ML-r²SCAN+rVV10 with HSE06 band edges gives tetragonal Li2CN2(213) deposited on monoclinic PbTi3O7(001) a valence offset (film less substrate) of 0.49 eV.

ML-HSE06 gives WS7Se32 [P1] a predicted band gap of 1.56 eV.